Rough figures, taken from calculations and perturbed at random

approximate DFT-HSE06 gives the C-O pair (C(i)–O(i)) in 4H-silicon carbide an Eb (C(i)¹⁻ + O(i)⁰ -> (C(i)–O(i))¹⁻, positive = bound) of 1.98 eV. approximate DFT-HSE06 gives N on O's site next to Ta on Hf's site in HfZrO4 (Pc) (an ordered alloy) an Eb (N(O)¹⁺ + Ta(Hf)¹⁺ -> (N(O)–Ta(Hf))²⁺, positive = bound) of 0.02 eV. approximate DFT-HSE06 predicts that the Na-H pair (Na(Sn)–H(i)) in α-tin monoxide (P4/nmm, no. 129) has an Eb (neutral defects, positive = bound) of 1.41 eV. approximate DFT-HSE06 gives the C-La pair (C(O)–La(Hf)) in baddeleyite-type hafnium oxide an Eb (C(O)⁴⁺ + La(Hf)¹⁻ -> (C(O)–La(Hf))³⁺, positive = bound) of 2.03 eV. approximate DFT-HSE06 gives Zn on Ga's site next to a vacancy of Ga in β-Ga2O3 (C2/m) (remark: Zn_Ga–v_Ga can rearrange into a lower defect; v_Ga can rearrange into a lower defect) an Eb (neutral defects, positive = bound) of 0.68 eV.